Predictions of a model fitted to DFT for materials that may not exist.

ML-r²SCAN+rVV10 gives monoclinic CaMg4Se2Te6Zn3 in C2/m an estimated energy gap of 1.95 eV.